Q: What does ML-r2SCAN+rVV10 give for C$_{2}$H$_{6}$BaO$_{6}$ (#61)?
A: The energy separation between the two highest valence bands is 0.000 eV.

Task: estimate the ML-r2SCAN meta-GGA result for ScZrPd (#129).
Answer: smallest principal Drude plasma energy ħω_p 3.06 eV